Estimates for ideal, clean interfaces

ML-r2SCAN+rVV10 predicts that MoSi<sub>2</sub>(101) on a GdGaO<sub>3</sub>(100) substrate (remark: this method failed a lab check: work of separation) has a work of separation (WoS) of 1.46 J m⁻². ML-r2SCAN+rVV10 gives Ba<sub>3</sub>As<sub>14</sub>(010) on a cubic CdS(110) substrate a work of separation (WoS) of 0.43 J m⁻². ML-r2SCAN+rVV10 gives K(110) on a PdHg(110) substrate a work of separation (WoS) of 1.08 J m⁻². ML-r2SCAN+rVV10 predicts that V<sub>6</sub>Si<sub>5</sub>(110) on a Sr(0001) substrate has a work of separation (WoS) of 2.13 J m⁻².